We used a machine-learned model to estimate what the named method would give for every value below; these are not calculations or measurements. Some random noise has been added.

For a system consisting of the ScAg/Si(110) heterointerface hosting a single W interstitial (remark: an idealized interface), the surrogate r2SCAN dopant segregation energy (best interface site relative to the semiconductor interior, negative if the interface is preferred) is -3.04 eV.
For Cr at an interstitial site added to a cluster of one Sn substituted next to a vacancy in silicon, surrogate HSE06 gives the neutral-interstitial binding energy as 2.15 eV.
Based on surrogate r2SCAN, the segregation energy (final minus initial energy as the dopant leaves the semiconductor interior for the best interface site) for the Mg/Si(110) interface with one Pt atom in an interstitial position (remark: an idealized interface) is estimated at -3.62 eV.
Result for the Ag-on-Si substitution as a nearest neighbour of Li occupying one Ge site in SiGe, surrogate HSE06 level, binding energy (neutral pair relative to its separate neutral parts, positive if bound): 1.3 eV.
In the case of a pair of adjacent defects in fluorite CeO2 comprising an empty Ce lattice site and an interstitial H atom, the complex binding energy (sum of the two neutral formation energies minus that of the neutral pair) from surrogate HSE06 is about 3.5 eV.
This section concerns an interface holding 0.40 ML of S between Mo(110) and tetragonal zirconia-type ZrO2(101) (remark: this method failed a lab check: a work of adhesion's change between two substrates), whose work of separation (relaxed separated slabs minus the joined interface, per unit area, with the impurity on its preferred side) in surrogate r2SCAN+rVV10 is 0.6 J/m².
